About these data: all values are estimated by a machine-learned model of the named method and are neither calculated nor measured. Some random noise has been added.

The ML-predicted HSE06 data give the E_bind (neutral defects, positive = bound) for Cr on Ge's site next to interstitial B in rutile GeO2 (P42/mnm) as 2.7 eV.
The predicted E_bind (positive means attraction) for neutral defects for the Re_C–Na_C pair in diamond (C), using ML-predicted HSE06, is 3.93 eV.
[ML-predicted HSE06] The binding energy (positive if they attract) (between neutral defects) for the phosphorus–nitrogen complex (P_F–N_F) in cubic CaF2 (calcium difluoride) (Fm-3m) is about 5.0 eV.
Here the relaxed work of separation for the TiAl(101)/TaB(111) (CrB structure) boundary decorated with 2.5 atoms of boron per square nanometre (remark: not checked against measurements) is given by ML-predicted r²SCAN as 3.8 J/m².
For one manganese atom in an interstitial position held at a vacancy with four Se on neighbouring lattice sites in diamond-cubic Ge (Fd-3m), the capture energy (drop in energy on adding one neutral interstitial to the neutral cluster) at the ML-predicted HSE06 level of theory is 1.29 eV.
The ML-predicted HSE06 number for the total binding energy (energy released on assembling the neutral cluster from isolated neutral defects) of a dopant-vacancy complex of composition Mg3CV in diamond-cubic Ge (Fd-3m) is 2.79 eV.
For the segregation energy (best interface site versus semiconductor bulk, negative values favour pile-up) for Cu (fcc) on Si(110) with a single antimony atom replacing Si at the interface (remark: an idealized interface), the ML-predicted r²SCAN value is about -0.89 eV.
The ML-predicted r²SCAN+rVV10 result for the relaxed film-substrate work of separation of a film of Sn(100) on SnO(001) (litharge structure) with 7.7e14 chlorine atoms per square centimetre at the interface (remark: this method failed a lab check: a work of adhesion's change between two substrates) is 0.2 J/m².
ML-predicted HSE06 predicts the binding energy (positive if they attract) (between neutral defects) for the W_i–Cu_Si center in diamond cubic silicon (Fd-3m) to be 2.4 eV.
In this work, the binding energy (positive if they attract) (between neutral defects) for the P-Y pair (P_As–Y_In) in CuAu-type InGaAs2 (ordered mixed crystal) at the ML-predicted HSE06 level is about 0.7 eV.
The binding energy for neutral defects (positive = bound) for a Cl–Ag defect pair (Clᵢ–Agᵢ) in CuAu-type InGaAs₂ (alloy with ordered site occupancy), according to ML-predicted HSE06, is 0.7 eV.
ML-predicted HSE06 predicts the pairing energy for neutral defects (energy cost of separating the pair) for H on F's site next to interstitial Ta in CaF2 (Fm-3m) to be about 2.93 eV.
ML-predicted HSE06 binding energy E$_b$ (isolated defects minus complex) for neutral defects for a pair made of a vanadium atom occupying a Ge lattice site and the Na interstitial in zinc-blende Si$_{0.5}$Ge$_{0.5}$ (F$\bar{4}$3m, no. 216, chemically ordered alloy): 0.75 eV.
Our ML-predicted HSE06 estimate of the binding energy of the complex (isolated defects minus complex) for neutral pair from neutral constituents for the Se_O-Sb_Ti associate in anatase titanium dioxide is -0.4 eV.
